Rough figures, taken from calculations and perturbed at random.

The approximate r²SCAN+rVV10 result for the unrelaxed work of separation of the single-layer MoSSe (Se side down)/Ru (101̄1) interface is 1.4 J/m².
Here the unrelaxed work of separation for crystalline Be on amorphous ZrO2 with 2 O/nm² between them (remark: a learned potential made the glass) is given by approximate r²SCAN as about 2.49 J/m².
Q: What is the approximate r²SCAN unrelaxed work of separation for a crystalline Zr₃NbC₄ gate electrode on a-HfO₂ (remark: a learned potential made the glass)? A: 1.57 J/m².
For a system consisting of monolayer GaS on IrO2(110), the approximate r²SCAN+rVV10 unrelaxed work of separation is 0.54 J/m².
The approximate r²SCAN+rVV10 value of the unrelaxed work of separation for monolayer WSe2 on CoSi2(111) is 0.9 J/m².
Within approximate r²SCAN, the unrelaxed work of separation for crystalline NbWC2 on amorphous Al2O3 (remark: a learned potential made the glass) comes to about 0.7 J/m².
What does approximate r²SCAN+rVV10 give for the unrelaxed work of separation of the single-layer WSSe (Se side down)/Cu (100) interface? 0.74 J/m².
Approximate r²SCAN | crystalline IrMo on amorphous ZrO2 with 4.5 O/nm² between them (remark: a learned potential made the glass) | unrelaxed work of separation | 3.5 J/m²
Applied to PtTi on amorphous SiO2 (remark: a learned potential made the glass), approximate r²SCAN gives the unrelaxed work of separation as about 2.2 J/m².
With exchange and correlation described by approximate r²SCAN+rVV10, the unrelaxed work of separation for monolayer MoSe2 on Al(111) is about 0.8 J/m².
With approximate r²SCAN, the unrelaxed work of separation for a crystalline Ni₃Al gate electrode on a-HfO₂ (remark: a learned potential made the glass) is about 1.95 J/m².
The table lists the approximate r²SCAN unrelaxed work of separation for a largely disordered Pt₃Lu gate electrode on a-HfO₂ (remark: a learned potential made the glass) as 3.98 J/m².
In approximate r²SCAN+rVV10, the unrelaxed work of separation associated with the single-layer GeS/NiTe₂ interface is 0.45 J/m².
As for a crystalline W₃Nb gate electrode on a-ZrO₂, with 7 interfacial O atoms per nm² (remark: a learned potential made the glass), the unrelaxed work of separation with approximate r²SCAN comes out at 2.58 J/m².
